Machine-learning estimates, not calculations

ML-estimated HSE06 run on monoclinic HfO2 (space group P21/c), nearest-neighbour pair of an interstitial Hf atom and substitutional Y on the Hf site finished: energy gain upon Y_Hf(-1) + Hf_i(+4) → Y_Hf–Hf_i(+3) = 1.37 eV
ML-HSE06 run on 4H-SiC, nearest-neighbor pair of a beryllium interstitial and a H_Si substitution finished: binding energy with pair and constituents neutral = 6.48 eV